Learned estimates of DFT results for real and hypothetical materials (not simulated directly)

crystal; symmetry; method; predicted band gap [eV]
orthorhombic LiMg4CrF12; #18; ML-HSE06 hybrid DFT; 5.93
orthorhombic Sc3O4Br; #63; ML-GW (G₀W₀@r2SCAN); 6.62
orthorhombic BaLaGaS4; #36; ML-HSE06 hybrid DFT; 2.63
rhombohedral ZnSn2S; #160; ML-HSE06 hybrid DFT; 0.00
orthorhombic PbGe2Te4; #66; ML-HSE06 hybrid DFT; 0.07
hexagonal BCuGa; #194; ML-HSE06 hybrid DFT; 0.00
monoclinic AgGe2BO6; #15; ML-HSE06 hybrid DFT; 3.42
tetragonal Mg15CdSnRh3; #115; ML-HSE06 hybrid DFT; 0.00
triclinic C16H12F3NO3; #2; ML-HSE06 hybrid DFT; 3.64
rhombohedral Hf2Ru3Sb2; #160; ML-HSE06 hybrid DFT; 1.07
cubic In3Sc3Al2As8; #217; ML-HSE06 hybrid DFT; 1.51
PtBi2S5; R-3m; ML-HSEsol; 0.66
monoclinic C22H27Cl2FeCa; #5; ML-HSE06 hybrid DFT; 3.16
triclinic CsHPO3F (caesium hydrogen monofluorophosphate); #2; ML-HSE06 hybrid DFT; 7.17
rhombohedral Ca2Sc2O5; #160; ML-DD-RSH-CAM with spin-orbit coupling; 6.49
Ca3Ti2O7; I4/mmm; ML-HSE06 hybrid DFT; 3.40
rhombohedral ScIrS3; #166; ML-HSE06 hybrid DFT; 1.77
tetragonal BaRa3Li4Ag4Te8; #119; ML-HSE06 hybrid DFT; 1.93
Ag3Ga3W2O12; Ia-3d; ML-HSE06 hybrid DFT; 2.79
orthorhombic ZrNb3Zn4PdPt; #74; ML-HSE06 hybrid DFT; 0.00
orthorhombic BaGeO2; #19; an ML model of an optimally tuned hybrid with spin-orbit coupling; 3.58
monoclinic Rb2TlNpBr6; #14; ML-HSE06 hybrid DFT; 3.68
GaSiIr4W2; Cmmm; ML-HSE06 hybrid DFT; 0.00
monoclinic K2Mn3Cu6S16; #8; ML-HSE06 hybrid DFT; 0.00